README: all listed values are machine-learned estimates of what the stated method would give and should not be cited as calculations or measurements. Some random noise has been added.

ML-predicted r2SCAN predicts the segregation energy (energy change on moving the dopant from inside the semiconductor to its most stable interface site) for substitutional B at the interface that SiGe(001) forms with Ca (remark: an idealized interface) to be -0.3 eV.
Within the ML-predicted r2SCAN approximation, the interfacial work of separation for the TiN(001)/Nb2O5(111) (B-type pentoxide structure) boundary decorated with S impurities at 5.0e14 cm⁻² (remark: not checked against measurements) takes the value 0.20 J/m2.
Note that the ML-predicted HSE06 neutral-pair binding energy (positive when the pair is more stable than its separate neutral parts) for a pair of adjacent defects in InP comprising an extra Ta atom between lattice sites and N occupying one P site is 1.1 eV.
We report the ML-predicted r2SCAN+rVV10 relaxed work of separation (cost per unit area of detaching the film, with the impurity on the more favourable face) for the Al3Sc(111)/TaSi2(0001) (C40 structure) interface with F impurities at 5.1e14 cm⁻² (remark: this method has passed no lab check, and failed one on pairs that react) as 1.52 J/m2.
Applied to Ta(110) deposited over N impurities at 5.8e14 cm⁻² on FeB-type TiB(101) (remark: not checked against measurements), ML-predicted r2SCAN gives the interfacial work of separation (both surfaces relaxed, impurity retained by the one that binds it more strongly) as 3.3 J/m².
We consider F at an interstitial site in the interfacial region of amorphous Y0.6B0.4O1.5/Si(001) (remark: an idealized interface; a learned potential made the glass), for which the ML-predicted r2SCAN interfacial dopant segregation energy is about -2.50 eV.
For the pairwise binding energy for an extra Zn atom between lattice sites next to one N atom in place of a host Ge atom in Ge (Fd-3m) (remark: all defects neutral), the ML-predicted HSE06 value is 2.6 eV.
What does ML-predicted HSE06 give for the association energy (energy released on pairing, with all species neutral) of rutile GeO2 with Be substituting for Ge sitting right next to interstitial Ru? 5.50 eV.
We consider the nearest-neighbour configuration of a single H atom replacing O and one Zn atom in an interstitial position in rutile TiO2, for which the ML-predicted HSE06 pairing energy (isolated neutral defects minus neutral pair, positive if bound) is 1.6 eV.
Result for the Ti(0001)/rutile-type ZnF2(100) junction incorporating 0.40 ML of S (remark: not checked against measurements), ML-predicted r2SCAN level, relaxed adhesion energy (work per area to split the interface, minimized over which surface keeps the impurity): 1.89 J/m².
For the Bi-on-O substitution adjacent to one Au atom in an interstitial position in wurtzite ZnO, we find the ML-predicted HSE06 binding energy (separated minus paired, all defects neutral) to be 0.7 eV.
Next is substitutional Zn at the boundary between Si(111) and a film of HfNi2Si2 (remark: an idealized interface), where ML-predicted r2SCAN puts the best-site segregation energy at -1.2 eV.
In the case of a single H interstitial where ScSi meets Ge(110) (remark: an idealized interface), the solute segregation energy (energy with the dopant at its preferred interface site less that with it in the semiconductor) from ML-predicted r2SCAN is about -1.4 eV.
[ML-predicted HSE06] The pair binding strength (energy by which the neutral pair lies below its separate neutral constituents) for the nearest-neighbour configuration of substitutional Cu on the Si site and one Ru atom in place of a host Ge atom in SiGe (F-43m) is about 0.4 eV.
In the ML-predicted HSE06 description of an extra Au atom between lattice sites bound to a complex of one vacancy and four Mg on adjoining lattice sites in germanium, the interstitial detachment energy (cost of moving the added interstitial far from the cluster, all species neutral) is 4.0 eV.
In the case of the interface between Pd(001) and Al2O3(11-20) (corundum structure) containing 1.4e15 atoms/cm² of F (remark: this method failed a lab check: a work of adhesion's change between two substrates), the work of separation (relaxed, with the impurity staying on whichever surface gives the lower energy) from ML-predicted r2SCAN+rVV10 is about 2.26 J/m2.
